Estimates from a network trained on simulations for known or invented materials (not simulated directly).

ML-r2SCAN predicts that CaRh₂SiP (#107) has a Poisson ratio of 0.25.
ML-r2SCAN gives NaUS2(AsS4) (P-1) a Poisson ratio of 0.29.
ML-r2SCAN gives NbGa (#187) a Poisson ratio of 0.30.
ML-r2SCAN predicts that SrCa₂Ag₂Sn₂ (#25) has a Poisson ratio of 0.25.
ML-r2SCAN+rVV10 gives Co₂PdTa₄S₁₂ (#12) a Poisson ratio of 0.29.
ML-r2SCAN predicts that Y₂Zr₂N₃ (#8) has a Poisson ratio of 0.22.
ML-r2SCAN gives EuRu₂Sb₂ (#139) a Poisson ratio of 0.26.
ML-r2SCAN predicts that Sr2Zn3N (Cm) has a Poisson ratio of 0.29.
ML-r2SCAN predicts that ScGa₃Pd₂ (#63) has a Poisson ratio of 0.36.
ML-r2SCAN gives LaAuZnGa₂ (#44) a Poisson ratio of 0.31.
ML-r2SCAN gives SrCaMg₂Sn₂ (#164) a Poisson ratio of 0.19.
ML-r2SCAN gives Sr₃AlIn₃Si₂₆ (#162) a Poisson ratio of 0.23.